Estimated by a model fitted to DFT

[ML-estimated r²SCAN+rVV10] tetragonal TiAl (101)/tetragonal Hf3Ge2 (110) stack: separation work = 3.59 J m⁻²
[ML-estimated r²SCAN+rVV10] cubic Al (110)/tetragonal NbIr (110) stack: separation work = 3.92 J m⁻²
[ML-estimated r²SCAN+rVV10] R3m GeTe(11-20) on P-3m1 PtS2(0001): separation work = 0.31 J m⁻²
[ML-estimated r²SCAN+rVV10] cubic YRh2 (111)/cubic TmTl (111) stack: separation work = 3.49 J m⁻²
[ML-estimated r²SCAN+rVV10] Fm-3m ScS(100) on R-3m KTbS2(10-11) (remark: this method failed a lab check: work of separation): separation work = 0.53 J m⁻²
[ML-estimated r²SCAN+rVV10] trigonal Cs2PtC2 (11-20)/rhombohedral B (01-12) stack: separation work = 1.19 J m⁻²
[ML-estimated r²SCAN+rVV10] ruthenium diboride-structured RuB2 (110) covered by K (110) (remark: this method has passed no lab check, and failed one on pairs that react): ideal work of separation (W_sep) = 1.32 J m⁻²
[ML-estimated r²SCAN+rVV10] hexagonal Zr (10-11)/cubic LiGa (111) stack: separation work = 2.04 J m⁻²
[ML-estimated r²SCAN+rVV10] cubic HoTe (100)/tetragonal AgLaOS (102) stack (remark: this method failed a lab check: work of separation): separation work = 0.99 J m⁻²
[ML-estimated r²SCAN+rVV10] Pb(111) on MoSi-ended Mo3Si(001) (A15 structure) (remark: this method has passed no lab check, and failed one on pairs that react): ideal work of separation (W_sep) = 1.8 J m⁻²
[ML-estimated r²SCAN+rVV10] cubic YPt2 (111)/cubic Rh (100) stack: separation work = 4.58 J m⁻²
[ML-estimated r²SCAN+rVV10] hexagonal MoP (0001)/orthorhombic Ca3Ti2O7 (110) stack (remark: this method failed a lab check: work of separation): separation work = 1.74 J m⁻²
[ML-estimated r²SCAN+rVV10] cubic Au (111)/cubic CoAl2O4 (111) stack (remark: this method failed a lab check: work of separation): separation work = 0.95 J m⁻²
[ML-estimated r²SCAN+rVV10] P4/mmm K2PdCl4(111) on Pnnm CaBr2(110): separation work = 0.3 J m⁻²
[ML-estimated r²SCAN+rVV10] C2/c Nb2O5(001) on I-4 ZnIn2Te4(100): separation work = 0.19 J m⁻²
[ML-estimated r²SCAN+rVV10] C2/m Pt3Si(110) on Pnma BaBr2(001) (remark: this method failed a lab check: work of separation): separation work = 0.71 J m⁻²
[ML-estimated r²SCAN+rVV10] rock salt-structured BaO (110) covered by Pt (111) (remark: this method failed a lab check: a work of adhesion's change between two substrates): ideal work of separation (W_sep) = 1.47 J m⁻²
[ML-estimated r²SCAN+rVV10] cubic LaPb3 (100)/tetragonal ZnAl2Se4 (100) stack (remark: this method failed a lab check: work of separation): separation work = 0.64 J m⁻²
[ML-estimated r²SCAN+rVV10] Pm-3m LaPd3(100) on F-43m TiPtGe(100) (remark: this method failed a lab check: work of separation): separation work = 3.07 J m⁻²
[ML-estimated r²SCAN+rVV10] cubic Sr3SnO (110)/orthorhombic Ni2Si (100) stack: separation work = 1.84 J m⁻²
[ML-estimated r²SCAN+rVV10] cubic SrPd2 (110)/tetragonal CuGaSe2 (110) stack (remark: this method failed a lab check: work of separation): separation work = 1.69 J m⁻²
[ML-estimated r²SCAN+rVV10] lithium niobate-structured LiTaO3 (10−10) covered by Ca (111) (remark: this method failed a lab check: a work of adhesion's change between two substrates): ideal work of separation (W_sep) = 1.53 J m⁻²
[ML-estimated r²SCAN+rVV10] Ti-terminated orthorhombic perovskite-structured CaTiO3 (010) covered by Os (0001) (remark: this method failed a lab check: a work of adhesion's change between two substrates): ideal work of separation (W_sep) = 1.67 J m⁻²
[ML-estimated r²SCAN+rVV10] cubic Co (100)/cubic Rh2P (100) stack: separation work = 4.42 J m⁻²